A fitted model's guesses for known or invented materials:

## Cd4S7 (R3, no. 146), S antisite on the Cd site
ML-r2SCAN with HSE06 band edges results
remark: further charges may be stable
transition level above valence band (+1/0): 0.31 eV

## C3Ga5N (P63/mmc, no. 194), C self-interstitial
ML-HSE results
remark: further charges may be stable
transition level above valence band (+1/0): 0.90 eV

## Cu2O (Pn-3m, no. 224), Cu self-interstitial
ML-r2SCAN with HSE06 band edges results
remark: further charges may be stable
transition level above valence band (+1/0): 1.51 eV

## MoSe16W7 (P-6m2, no. 187), Se antisite on the Mo site
ML-HSE results
remark: further charges may be stable
transition level above valence band (+1/0): 0.09 eV

## BaGeP2 (I-42d), Ge on P's site
ML-r2SCAN with HSE06 band edges results
remark: further charges may be stable
transition level above valence band (+1/0): 0.23 eV

## chalcopyrite AlGaN2, Si atom occupying a Ga lattice site
ML-r2SCAN with HSE06 band edges results
remark: further charges may be stable
transition level above valence band (+1/0): 4.23 eV

## Ba3Sr4O7 (Immm), Tb on Ba's site
ML-HSE results
remark: further charges may be stable; 4f levels left out
transition level above valence band (+1/0): 3.90 eV

## La2O2Te (I4/mmm), Zr on La's site
ML-r2SCAN with HSE06 band edges results
remark: further charges may be stable
transition level above valence band (+1/0): 1.88 eV

## AlO4V (P-1, no. 2), Si atom occupying an Al lattice site
ML-HSE results
remark: further charges may be stable
transition level above valence band (+1/0): 3.46 eV

## I2OTa (C2/m, no. 12), F atom occupying an O lattice site
ML-HSE results
remark: further charges may be stable
transition level above valence band (+1/0): 1.52 eV

## Ag2CdS2Se5Sn2Zn (P-1, no. 2), H in an interstitial position
ML-HSE results
remark: further charges may be stable
transition level above valence band (+1/0): 1.22 eV

## InTe (P63mc, no. 186), Sn atom occupying an In lattice site
ML-HSE results
remark: further charges may be stable
transition level above valence band (+1/0): 0.56 eV

## ZrSiO4 (I41/amd), F on O's site
ML-PBE0 results
remark: further charges may be stable
transition level above valence band (+1/0): 5.81 eV

## Ca3SiO (Pnma), Rh on Ca's site
ML-HSE results
remark: further charges may be stable
transition level above valence band (+1/0): 0.04 eV

## Ba2HfO6Ti (P4mm, no. 99), Cu in an interstitial position
ML-HSE results
remark: further charges may be stable
transition level above valence band (+1/0): 3.55 eV

## AlAs2InTeZn (Cm, no. 8), vacant As site
ML-r2SCAN with HSE06 band edges results
remark: further charges may be stable
transition level above valence band (+1/0): 0.74 eV